In2AlV3O12 in P63/m, No. 176, (0001)-oriented surface by ML-DFT-r2SCAN => ionization potential 7.63 eV
Na3SbC2S6 in I4/mmm, No. 139, (101)-oriented surface by ML-r2SCAN+rVV10 => ionization potential 5.20 eV
Sr2AgI3 in P21/m, (100) surface by ML-r2SCAN+rVV10 => ionization potential 4.64 eV
Be3Al2Te6 in C2, No. 5, (20-1)-oriented surface by ML-r2SCAN+rVV10 => ionization potential 5.49 eV
GeSF2 in Pna21, No. 33, (110)-oriented surface by ML-DFT-r2SCAN => ionization potential 7.94 eV
K4CoSn3Pd2F15 in P212121, (010) surface by ML-r2SCAN+rVV10 => ionization potential 4.95 eV
Cd4ZnBe3S8 in C2, No. 5, (110)-oriented surface by ML-DFT-r2SCAN => ionization potential 6.48 eV
Bi2MgO4 in C2/m, No. 12, (001)-oriented surface by ML-DFT-r2SCAN => ionization potential 5.55 eV
EuSn2Br6 in R-3m, No. 166, (0001)-oriented surface by ML-r2SCAN+rVV10 => ionization potential 4.22 eV
K6OCl4 in R-3c, No. 167, (11-20)-oriented surface by ML-r2SCAN+rVV10 => ionization potential 3.27 eV
MgZnAs2O7 in C2221, (310) surface by ML-DFT-r2SCAN => ionization potential 7.77 eV
Bi2Mg4O9 in P-3c1, No. 165, (0001)-oriented surface by ML-DFT-r2SCAN => ionization potential 6.00 eV
Ca3SbBO3 in P63/mmc, No. 194, (11-21)-oriented surface by ML-r2SCAN+rVV10 => ionization potential 3.48 eV
NaNbO3 in R3c, No. 161, (11-20)-oriented surface by ML-DFT-r2SCAN => ionization potential 7.16 eV
LaGdSiO5 in P21/c, No. 14, (100)-oriented surface by ML-DFT-r2SCAN => ionization potential 5.86 eV
NaTiCl4 in P2/c, No. 13, (11-1)-oriented surface by ML-r2SCAN+rVV10 => ionization potential 5.47 eV
Sb2TeSe2 in P-3c1, No. 165, (10-10)-oriented surface by ML-r2SCAN+rVV10 => ionization potential 5.06 eV
ScF3 in P4/nmm, No. 129, (101)-oriented surface by ML-DFT-r2SCAN => ionization potential 9.86 eV
ZnBeSiO4 in R-3, No. 148, (01-15)-oriented surface by ML-DFT-r2SCAN => ionization potential 6.98 eV
ScHfTaS6 in P321, No. 150, (10-10)-oriented surface by ML-DFT-r2SCAN => ionization potential 6.56 eV
Ni7PdIn16S32 in C2/m, No. 12, (201)-oriented surface by ML-r2SCAN+rVV10 => ionization potential 5.39 eV
Cs3Sm6Sb2AsTe6 in P-31m, No. 162, (2-1-12)-oriented surface by ML-r2SCAN+rVV10 (remark: 4f levels left out) => ionization potential 3.94 eV
KRbSn2As2 in P3m1, No. 156, (0001)-oriented surface by ML-DFT-r2SCAN => ionization potential 1.69 eV
SmO2 in C2/c, No. 15, (10-1)-oriented surface by ML-r2SCAN+rVV10 (remark: 4f levels left out) => ionization potential 5.48 eV
Mg2Si in Fm-3m, No. 225, (111)-oriented surface by ML-r2SCAN+rVV10 => ionization potential 3.35 eV
BeAl2GeN4 in I-42m, No. 121, (102)-oriented surface by ML-DFT-r2SCAN => ionization potential 5.50 eV
Mg3SbN in P-42m, (111) surface by ML-r2SCAN+rVV10 => ionization potential 4.53 eV
La2AgAlTe5 in Cmc21, No. 36, (001)-oriented surface by ML-DFT-r2SCAN => ionization potential 5.19 eV
LiMnP2S6 in Fdd2, No. 43, (110)-oriented surface by ML-DFT-r2SCAN => ionization potential 6.08 eV
GeMo2O8 in P2/c, (20-1) surface by ML-DFT-r2SCAN => ionization potential 8.90 eV
Ca2CoF6 in P21/c, No. 14, (001)-oriented surface by ML-r2SCAN+U => ionization potential 6.20 eV
Ba2As7I in P213, No. 198, (110)-oriented surface by ML-DFT-r2SCAN => ionization potential 4.52 eV